Output of a DFT surrogate (not simulated directly).

With ML-DFT (r2SCAN), we obtain for amorphous Si67Zr33 oxynitride with 34% N (remark: a learned potential made the glass) a static relative permittivity εr of 10.6. With ML-r²SCAN+rVV10, we obtain for amorphous CrAgSe (atomic ratio Cr:Ag:Se = 15:13:72) (remark: a learned potential made the glass) a formation energy E_f of -0.13 eV atom⁻¹. Calculations on Si5 Ta4 V2 (Ibam) with ML-DFT (r2SCAN) yield a free-carrier plasma frequency of 2.59 eV. With ML-HSE06 + spin-orbit coupling, we obtain for the interface of InGaAs (In fraction 0.3125) with Cd0.375Mg0.625S0.875Te0.125 grown on InP(110) (remark: this method failed a lab check) a ΔEc (Cd0.375Mg0.625S0.875Te0.125 relative to In0.3125Ga0.6875As) of 0.63 eV. With ML-hybrid DFT (HSE06), we obtain for Cu5 In2 O8 (Cmmm) an estimated energy band gap of 2.45 eV. With ML-r²SCAN with HSE06's shift, we obtain for amorphous PS (atomic ratio P:S = 36:64) (remark: a learned potential made the glass; this method failed a lab check) an estimated Tauc bandgap Eg of 2.70 eV. With ML-r²SCAN with HSE06 band edges, we obtain for an Ag_{Sr} center in Al1 S5 Sc1 Sr2 (Cmc2_1) (defect formation energy minimized over growth conditions) (remark: further charges may be stable) an energy of defect formation with the Fermi level at the gap centre of 0.55 eV. Calculations on magnesium gallium oxide (Ama2) with ML-DFT (r2SCAN) (remark: without LO-TO splitting) yield a top zone-centre optical mode of 781 cm⁻¹. Calculations on the (110) Al1 Au1 Be1 surface (F-43m) with ML-RPBE yield a DFT-RPBE OOH adsorption energy of 2.48 eV. With ML-r²SCAN+rVV10, we obtain for amorphous Si33.7Ba3.3O47.2N15.7 (remark: a learned potential made the glass) a Young's modulus of 91 GPa. With ML-DFT (r2SCAN), we obtain for amorphous hafnium oxide covered by YZr (remark: a learned potential made the glass; this method failed a lab check) an eWF of 3.31 eV. Calculations on the (105) Pu1 Rh2 Si2 surface (I4/mmm) with ML-DFT (r2SCAN) yield a surface energy per unit area of 1.72 J/m². Calculations on C1 In33 P31 Zr2 (C2/m) with ML-DFT (r2SCAN) yield an αV/3 at 300 K of 5.8 ppm/°C. With ML-DFT (r2SCAN), we obtain for Ag2 Hf1 Mn1 O5 (P-1) an estimated energy band gap of 1.19 eV. With ML-DFT (r2SCAN), we obtain for Ga2 Ta1 Zn1 (I-4m2) an estimated energy band gap of 0.00 eV. Calculations on Al1 Ga1 Sr1 Te4 (I222) with ML-r²SCAN+rVV10 yield an estimated energy band gap of 1.00 eV. With ML-DFT (r2SCAN), we obtain for amorphous La18.8Ta9.8Zr6.3O65.2 (remark: a learned potential made the glass) a static relative permittivity εr of 23.1. Calculations on largely disordered LuPt on amorphous Al2O3 with ML-DFT (r2SCAN) (remark: a learned potential made the glass; this method failed a lab check) yield an eWF of 3.57 eV. With ML-r²SCAN with HSE06's shift, we obtain for amorphous Hf30.6Al9.1O30.7N29.5 (remark: a learned potential made the glass; this method failed a lab check) an estimated Tauc bandgap Eg of 3.40 eV. Calculations on the (001) B1 Li2 O3 Rb1 surface (Pnma) with ML-DFT (r2SCAN) yield an ionization potential (IP) of 3.89 eV. Calculations on the (101) sodium tetrathiophosphate surface (P-42_1c) with ML-DFT (r2SCAN) yield a surface energy per unit area of 0.31 J/m². With ML-r²SCAN with hybrid band edges, we obtain for the germanium/amorphous Nb0.9Hf0.1O2.45 interface (remark: a learned potential made the glass; this method failed a lab check) a ΔEc (Nb0.9Hf0.1O2.45 relative to Ge) of 1.10 eV. With ML-r²SCAN+rVV10, we obtain for Fm-3m ThN(100) on Pnma YF3(111) (remark: this method failed a lab check) a W_sep of 1.07 J/m². With ML-DFT (r2SCAN), we obtain for Ru with Ta in solid solution (550 K) a free energy of grain boundary segregation of -0.26 eV.